Machine-learning estimates, not calculations

TaB2 (0001) on top of WS2 (0001) was studied in estimated r²SCAN+rVV10 (remark: this method failed a lab check: work of separation), where its interface separation energy equals 2.1 J/m2.
Within estimated r²SCAN+rVV10, Zr2Si (101) on top of HoMg (100) is found to have an interface separation energy of 2.5 J/m2.
Ce (001) on a NaTaO3 (001) substrate was studied in estimated r²SCAN+rVV10 (remark: this method failed a lab check: a work of adhesion's change between two substrates), where its work of interfacial separation per unit area equals 1.7 J/m2.
PdCu3 (100) on top of TaP (001) was studied in estimated r²SCAN+rVV10, where its interface separation energy equals 4.3 J/m2.